Rough figures, taken from calculations and perturbed at random

polar orthorhombic HfO2, C_O-Zr_Hf complex; approximate HSE06; binding energy (attraction positive) for C_O(+3) + Zr_Hf(0) → C_O–Zr_Hf(+3): 0.26 eV
3C-SiC, Al on Si's site next to C on Si's site; approximate HSE06; binding energy (positive if they attract) (Fermi level at mid-gap): 0.23 eV